# Values estimated by a neural network for materials that may not exist (not first-principles results)

compound, theory, remark, zero-frequency dielectric constant
a-Te₀.₄₃Se₀.₃₉As₀.₁₃Mg₀.₀₅, ML-r²SCAN, a learned potential made the glass, 22
amorphous potassium oxide, ML-r²SCAN, a learned potential made the glass, 11
a-Te₀.₃₉S₀.₃₃Nb₀.₂₈, ML-r²SCAN, a learned potential made the glass, 21
amorphous Hf44Zr23Si19Al14 oxide, ML-r²SCAN, a learned potential made the glass, 15
amorphous Hf57Y43 oxynitride with 66% N, ML-r²SCAN, a learned potential made the glass, 23
a-Te₀.₅₆Fe₀.₂Si₀.₁₆Se₀.₀₈, ML-r²SCAN, a learned potential made the glass, 15
amorphous Mo42Al33Si25 oxide, ML-r²SCAN, a learned potential made the glass, 7.2
a-Ga₀.₆₅Ge₀.₂₃In₀.₁₂O₁.₆₂, ML-r²SCAN, a learned potential made the glass, 11